Machine-learning estimates, not calculations

Pnma Ni2Si(001) on Im-3m Ta(100) by ML-predicted r2SCAN+rVV10 -> work of separation 4.76 J/m²